Rough figures, taken from calculations and perturbed at random.

We report the approximate hybrid DFT (HSE06) charge-state transition level (−/+) referenced to the VBM for the F–Be complex (FC–BeSi) in 4H-carborundum (P6_3mc) as 2.5 eV.
For the CBO (Hg0.4375Cd0.5625Te − CdTe) of CdTe/HgCdTe (43.75% Hg), strained to CdTe (001), approximate HSE06+SOC yields about -0.41 eV.
The charge-state transition level (0/2+) under the CBM that approximate hybrid DFT (HSE06) assigns to the H–vacancy complex (H(i)–V(N)) in aluminium nitride (remark: the atom fills the vacancy) is about 2.39 eV.
Estimated energy of the highest saddle point for an impurity jump for diffusion of the Sc(Hf)-V(Hf) complex in monoclinic hafnium(IV) oxide (P2_1/c, 5- charge state) (remark: The guest and the vacancy have formal charges of one sign, so they may repel, and be kept together only by the definition) (approximate DFT (r2SCAN)): 2.11 eV.
Our approximate hybrid DFT (HSE06) estimate of the pair binding energy (isolated defects minus complex) for neutral defects for the Ti–F complex (TiHf–FO) in hafnium zirconate (Pc, modeled as an ordered alloy) is about 2.26 eV.
In this work, the metastable charge-state transition level (−/0) under the CBM for the H–vacancy complex (H(i)–V(O)) in alpha-quartz germanium(IV) oxide at the approximate hybrid DFT (HSE06) level is 0.52 eV.
Result for an AuSn contact to InP (001) (remark: this method failed its lab check), approximate r²SCAN with HSE06 band edges level, Φ_Bp: 0.97 eV.
For a system consisting of a solid solution of palladium in titanium at a temperature of 600 K, the approximate DFT (r2SCAN) GB segregation free energy is about -0.42 eV.
Here the energy barrier for migration within the (0 0 1) plane for Fe migration by the interstitial mechanism in WSe2 (P63/mmc, bulk 2H, charge +1, unpaired electrons: 3) is given by approximate hybrid DFT (HSE06) as 0.2 eV.
We report the approximate r²SCAN+rVV10 with HSE06 band edges Φ_Bp for monolayer PdSe2 on Cr(100) (remark: the sheet didn't stay whole; this method failed a lab check: a barrier's change between two contacts, against spectra) as 0.4 eV.
For a GaSe/MgPSe3 van der Waals heterostructure (remark: this method failed a lab check: barrier for holes), the approximate r²SCAN+rVV10 with HSE06 band edges VBO (MgPSe3 − GaSe) is -0.33 eV.
